Learned estimates of DFT results for known or invented materials:

A dilute Ti solute in Hf [Im-3m] was studied in ML-r2SCAN meta-GGA, where its ΔH_sol (elemental solute reference) equals 0.32 eV.
Within ML-r²SCAN+rVV10, melt-quenched amorphous Si0.29Al0.29B0.24Na0.18O1.47 (remark: a learned potential made the glass) is found to have a ΔE_form of -2.86 eV atom⁻¹.
Within ML-r2SCAN meta-GGA, amorphous SiO2/HfO2 with a mixed-oxide dipole layer (75% Y, 25% Mg) (remark: a learned potential made the glass; this method failed a lab check; the HfO2 is largely crystalline) is found to have a threshold voltage shift of -0.390 V.
amorphous SiO2/HfO2 with a mixed-oxide dipole layer (75% Ce, 25% Ti) was studied in ML-r2SCAN meta-GGA (remark: a learned potential made the glass; this method failed a lab check; the HfO2 is largely crystalline), where its threshold voltage shift equals -0.449 V.
Ba2CeMoO6 [I4/m] was studied in ML-r²SCAN+U (remark: without LO-TO splitting), where its highest-frequency Γ mode without LO–TO splitting equals 736 cm-1.
bilayer IrBrTe4 was studied in ML-r²SCAN+rVV10 (remark: this method failed a lab check), where its W_sep equals 0.401 J/m^2.
V on C's site in Si33C31 [Pm] (in the growth that favours it most) was studied in ML-r²SCAN with HSE06 band edges (remark: further charges may be stable), where its defect formation energy at mid-gap equals 4.51 eV.
Within ML-r²SCAN with HSE06 band edges, an O-site vacancy in Cu2Ga2OSe3 [C2] (remark: further charges may be stable) is found to have a (0/-) defect level above the top of the valence band of 1.01 eV.
ScPdGa4 [Cmcm] was studied in ML-r2SCAN meta-GGA, where its plasma frequency equals 4.51 eV.
HgCd5Te2Se4 [C2] was studied in ML-r²SCAN+rVV10, where its m_h equals 0.65 m₀.
Within ML-r²SCAN+rVV10, CsAs4O6Cl [P6/mmm] (remark: without LO-TO splitting) is found to have a highest-frequency Γ mode without LO–TO splitting of 810 cm-1.
Within ML-r2SCAN meta-GGA, K3TaO4 [Pmn21] is found to have an estimated energy band gap of 4.15 eV.
Within ML-HSE06 with spin–orbit coupling, Ga0.8125In0.1875Sb/Al0.0625Ga0.9375As0.5625Sb0.4375 on a (001) InP substrate (remark: this method failed a lab check) is found to have a hole barrier from In0.1875Ga0.8125Sb into Al0.0625Ga0.9375As0.5625Sb0.4375 of 0.59 eV.
Within ML-r2SCAN meta-GGA, a-HfO2 with a Lu3Pt metal gate, with 4.5 interfacial O atoms per nm² (remark: a learned potential made the glass; this method failed a lab check) is found to have a gate electrode EWF of 3.35 eV.
Within ML-r²SCAN, quasi-harmonic to first order, Y2Pt2O7 [Fd-3m] is found to have a mean linear thermal expansion coefficient at 300 K from r2SCAN of 6.2 ppm/K.
melt-quenched amorphous Si0.51Ge0.25Al0.24O1.88 was studied in ML-r²SCAN with HSE06's shift (remark: a learned potential made the glass; this method failed a lab check), where its estimated Tauc optical gap equals 5.46 eV.